Output of a DFT surrogate (not first-principles results)

According to ML-r2SCAN, a Sr2CdB2O6(0 0 1) slab (C2/m) (from the bulk band edges) has an ionization potential of 4.61 eV. At the ML-HSE06 level, the (110) surface of Gd2Ti2O7 (C2/m) (from the bulk band edges) shows an ionization potential of 7.79 eV. At the ML-HSE06 level, a Nb3Tl2Br9(1 0 0) slab (P-1) (from the bulk band edges) shows an ionization potential of 5.26 eV. According to ML-r2SCAN, the (100) surface of KSiAsTe (P21/c) (from the bulk band edges) has an ionization potential of 3.90 eV. At the ML-r2SCAN level, a PbBa2B6O12(10-14) slab (R-3c) (from the bulk band edges) shows an ionization potential of 6.16 eV. According to ML-r2SCAN, the (100) surface of Zn3(AsO4)2 (C2/c) (from the bulk band edges) has an ionization potential of 7.66 eV. At the ML-r²SCAN+rVV10 level, a Mg(SbO3)2·2H2O(1 0 0) slab (P2_1/c) (from the bulk band edges) shows an ionization potential of 7.77 eV. According to ML-r2SCAN, a spinel magnesium scandium sulfide(2 1 1) slab (from the bulk band edges) has an ionization potential of 6.38 eV. According to ML-HSE06, a HgBa2O3(10-11) slab (P-3m1) (from the bulk band edges) has an ionization potential of 4.47 eV. According to ML-HSE06, a cubic zinc peroxide(1 1 0) slab (from the bulk band edges) has an ionization potential of 6.76 eV. According to ML-HSE06, a Mo3Ca2O8(1 1 0) slab (C2/m) (from the bulk band edges) has an ionization potential of 4.93 eV. At the ML-r2SCAN level, the (21-30) surface of YSeF (P63/mmc) (from the bulk band edges) shows an ionization potential of 5.82 eV.